Values estimated by a neural network for materials that may not exist (not simulated directly).

| Crystal | Symmetry | Method | Imaginary part of the interband dielectric function at 3 eV |
|---|---|---|---|
| tetragonal Mg3Mn3Sb4 | P4/mmm | ML-r²SCAN | 18.8 |
| orthorhombic LaMo3 | Pmmn | ML-r²SCAN | 21.2 |
| orthorhombic CaYPd | Pnma | ML-r²SCAN | 6.14 |
| monoclinic Mg6IrZn5 | P2/m | ML-r²SCAN | 9.9 |
| tetragonal Ca2Ti2AlSi5Pt14 | P-4m2 | ML-r²SCAN | 16.2 |
| Sr2Al3In5Ag10 | P4/mmm | ML-r²SCAN | 9.0 |
| tetragonal Ca2Ni4AlSi3 | P-4m2 | ML-r²SCAN | 7.09 |
| orthorhombic Li3Pd2In | Pmmn | ML-r²SCAN | 5.82 |